Ca<sub>16</sub>HfZr<sub>15</sub>O<sub>48</sub> (01-3) surface (P-1) by ML-r2SCAN => ionization potential (IP) 5.65 eV
strontium peroxide (001) surface (I4/mmm) by ML-r2SCAN => ionization potential (IP) 5.08 eV
BaSrHgSe<sub>2</sub> (100) surface (Pbcn) by ML-r2SCAN+rVV10 => ionization potential (IP) 4.71 eV
YAM (10-2) surface (P2<sub>1</sub>/c) by ML-r2SCAN+rVV10 => ionization potential (IP) 5.46 eV
SbNi2Sc2NbO10 (Amm2), (100) surface by ML-r2SCAN => ionization potential (IP) 6.12 eV
SrGeAs<sub>2</sub> (110) surface (I-42d) by ML-r2SCAN => ionization potential (IP) 3.99 eV
Bi<sub>2</sub>NiZrO<sub>6</sub> (001) surface (P2<sub>1</sub>/c) by ML-r2SCAN => ionization potential (IP) 5.00 eV
Rb2Y2PaS6 (C2/m), (113) surface by ML-r2SCAN => ionization potential (IP) 2.77 eV
W<sub>3</sub>Se<sub>5</sub>S<sub>5</sub> (100) surface (P1) by ML-r2SCAN+rVV10 => ionization potential (IP) 5.31 eV
InAl<sub>2</sub>As<sub>3</sub> (10-1) surface (Cc) by ML-r2SCAN => ionization potential (IP) 5.50 eV
Al<sub>4</sub>As<sub>3</sub>P (110) surface (Pmn2<sub>1</sub>) by ML-r2SCAN+rVV10 => ionization potential (IP) 5.75 eV
Tb<sub>2</sub>Ge<sub>5</sub>Sb<sub>6</sub>O<sub>25</sub> (0001) surface (R-3) by ML-r2SCAN+rVV10 (remark: 4f levels left out) => ionization potential (IP) 5.96 eV
calcium magnesium oxide (011) surface (P2/m) by ML-r2SCAN => ionization potential (IP) 4.40 eV
Ti<sub>2</sub>(CN<sub>2</sub>)N<sub>2</sub> (0001) surface (P-3m1) by ML-r2SCAN+rVV10 => ionization potential (IP) 6.73 eV
(0001) trigonal BiPtSbO6 surface (P-31c) by ML-r2SCAN => ionization potential (IP) 4.98 eV
LuBiCl<sub>6</sub> (3-1-21) surface (R3) by ML-r2SCAN => ionization potential (IP) 7.81 eV
scandium antimonide (311) surface (F-43m) by ML-r2SCAN => ionization potential (IP) 4.79 eV
CsLiS (Pbca), (100) surface by ML-r2SCAN => ionization potential (IP) 2.58 eV
AgZn3AlTeS4 (P-1), (02-1) surface by ML-r2SCAN => ionization potential (IP) 5.95 eV
NaBa<sub>3</sub>SbO<sub>6</sub> (10-14) surface (R-3c) by ML-r2SCAN => ionization potential (IP) 3.63 eV
Na4Mn2Hf3O10 (C2/c), (001) surface by ML-r2SCAN+U => ionization potential (IP) 3.08 eV
potassium trithionate (001) surface (Pnma) by ML-r2SCAN+rVV10 => ionization potential (IP) 5.80 eV
Hf<sub>2</sub>Nb<sub>2</sub>O<sub>9</sub> (201) surface (Cmce) by ML-r2SCAN => ionization potential (IP) 7.30 eV
Mg<sub>4</sub>Sc<sub>5</sub>La<sub>3</sub>S<sub>16</sub> (10-14) surface (R-3m) by ML-r2SCAN+rVV10 => ionization potential (IP) 5.64 eV